{"compound": "BaNa2Ca2O4", "space_group": "P4/nbm, No. 125", "method": "ML-DFT-r2SCAN", "conduction-band effective mass [mₑ]": 0.53}
{"compound": "NaPb2(PO4)3", "space_group": "R-3c", "method": "ML-DFT-r2SCAN", "conduction-band effective mass [mₑ]": 0.59}
{"compound": "CsMgMnS4", "space_group": "P-1, No. 2", "method": "ML-r²SCAN+U", "conduction-band effective mass [mₑ]": 2.49}
{"compound": "BiNi2O2(PO4)", "space_group": "P-1, No. 2", "method": "ML-r²SCAN+U+rVV10", "conduction-band effective mass [mₑ]": 3.8}
{"compound": "GdInBr6", "space_group": "C2, No. 5", "method": "ML-r²SCAN+rVV10", "conduction-band effective mass [mₑ]": 1.62}
{"compound": "Ti3V2O11", "space_group": "C2/c, No. 15", "method": "ML-r²SCAN+U", "conduction-band effective mass [mₑ]": 1.74}
{"compound": "Cd(IO3)2", "space_group": "Pmn21, No. 31", "method": "ML-r²SCAN+rVV10", "conduction-band effective mass [mₑ]": 1.16}
{"compound": "BaPbNiS3", "space_group": "Cmcm, No. 63", "method": "ML-r²SCAN+rVV10", "conduction-band effective mass [mₑ]": 1.43}